Machine-learning estimates, not calculations

Q: What does ML-estimated r2SCAN give for V_Ga-mediated Na_Ga diffusion in zinc-blende GaAs (q = -5)?
A: The migration barrier is 2.11 eV.